Estimates from a network trained on simulations for materials that may not exist.

Task: estimate the ML-DFT (r2SCAN) result for PtBaB3 (space group #107).
Answer: C11 195 GPa

Q: What does ML-DFT (r2SCAN) give for Cr2VGe6 (space group #21)?
A: The C11 is 235 GPa.

Task: estimate the ML-r2SCAN+rVV10 and r2SCAN result for Be8Se7S (space group #31).
Answer: C11 165 GPa

Task: estimate the ML-r2SCAN+U result for Ca2NiCl6 (space group P42/mnm).
Answer: C11 44 GPa

Task: estimate the ML-DFT (r2SCAN) result for KBaTe4S4 (space group Cmmm).
Answer: C11 54 GPa

Task: estimate the ML-DFT (r2SCAN) result for Ga3IrCo2 (space group #123).
Answer: C11 305 GPa

Task: estimate the ML-DFT (r2SCAN) result for InPd5Mg6 (space group #71).
Answer: C11 141 GPa

Task: estimate the ML-r2SCAN+rVV10 and r2SCAN result for Pt2NaS3 (space group #164).
Answer: C11 129 GPa

Task: estimate the ML-DFT (r2SCAN) result for Sn4ZnCa3 (space group #42).
Answer: C11 78 GPa

Q: What does ML-DFT (r2SCAN) give for Au2La5Sb (space group #140)?
A: The C11 is 73 GPa.

Q: What does ML-DFT (r2SCAN) give for Ir3PtBa4O12 (space group #166)?
A: The C11 is 185 GPa.

Task: estimate the ML-DFT (r2SCAN) result for Pt3Sc5 (space group #193).
Answer: C11 163 GPa

Task: estimate the ML-DFT (r2SCAN) result for Pt18MoCu19Mn3 (space group #44).
Answer: C11 291 GPa

Task: estimate the ML-DFT (r2SCAN) result for Al16Rh3 (space group #68).
Answer: C11 217 GPa

Q: What does ML-DFT (r2SCAN) give for Sn2Ni2Ga3Mg6Y4 (space group #85)?
A: The C11 is 111 GPa.

Q: What does ML-DFT (r2SCAN) give for Zn3CoEr8 (space group #164)?
A: The C11 is 96 GPa.

Task: estimate the ML-DFT (r2SCAN) result for Au2Mo5FeMn24Zr6 (space group #217).
Answer: C11 201 GPa

Task: estimate the ML-DFT (r2SCAN) result for W3Ag2ZnNb3Zr5 (space group #71).
Answer: C11 225 GPa

Q: What does ML-DFT (r2SCAN) give for Rh3Cr2Al4Zr3 (space group #65)?
A: The C11 is 230 GPa.

Q: What does ML-r2SCAN+rVV10 give for Ga2ZnSe2S2 (space group #166)?
A: The C11 is 110 GPa.

Q: What does ML-DFT (r2SCAN) give for Cu6YGe6 (space group #191)?
A: The C11 is 177 GPa.

Task: estimate the ML-DFT (r2SCAN) result for TaW4Mo4 (space group I4/mmm).
Answer: C11 503 GPa

Q: What does ML-DFT (r2SCAN) give for K7RbCu8H24 (space group C2)?
A: The C11 is 48 GPa.

Task: estimate the ML-r2SCAN+U result for CaIn2Fe2CoO8 (space group Imma).
Answer: C11 253 GPa